Surrogate-model predictions

orthorhombic YGe(010)/cubic MgPd(110) by estimated r2SCAN+rVV10 -> work of separation 2.13 J/m²
TiSi2-type RuAl2(001)/orthorhombic PbBr2(001) by estimated r2SCAN+rVV10 -> work of separation 0.88 J/m²
Sr(111)/tungsten carbide-structured MoC(10−11) interface by estimated r2SCAN+rVV10 (remark: this method has passed no lab check, and failed one on pairs that react) -> work of separation 2.05 J/m²
cubic Na2S(111)/trigonal SrMg2Sb2(0001) by estimated r2SCAN+rVV10 -> work of separation 1 J/m²
β-W(110)/orthorhombic ScAlN2(110) [wurtzite (10-10)] by estimated r2SCAN+rVV10 (remark: this method failed a lab check: work of separation) -> work of separation 3.52 J/m²
orthorhombic GeS(001)/rhombohedral RbLuSe2(0001) by estimated r2SCAN+rVV10 -> work of separation 0.34 J/m²
cubic LaS(100)/trigonal CaMg2N2(0001) by estimated r2SCAN+rVV10 (remark: this method failed a lab check: work of separation) -> work of separation 0.86 J/m²
orthorhombic NiGe(001)/hexagonal TaB2(10-11) by estimated r2SCAN+rVV10 -> work of separation 2.19 J/m²